ScVO₄ (I4₁/amd), antisite vanadium on the Sc sublattice, in the growth limit that most favours this defect
functional: ML-r2SCAN with HSE06 band edges
remark: further charges may be stable
formation energy with Fermi level at valence band top (charge +2): -2.71 eV

Ba₃La₂Sb₄ (R3), antisite Sb on the La sublattice (Sb_La), in the growth limit that most favours this defect
functional: ML-r2SCAN+rVV10 with HSE06 band edges
remark: further charges may be stable
formation energy with Fermi level at valence band top (charge +2): 1.40 eV